Machine-learning estimates, not calculations

formula & space group & system & method & migration barrier [eV] \\
\hline
tetragonal zirconium(IV) oxide & P4$_2$/nmc, no. 137 & N diffusing interstitially, tetragonal, -1 charge state & surrogate DFT (r2SCAN) & 1.18 \\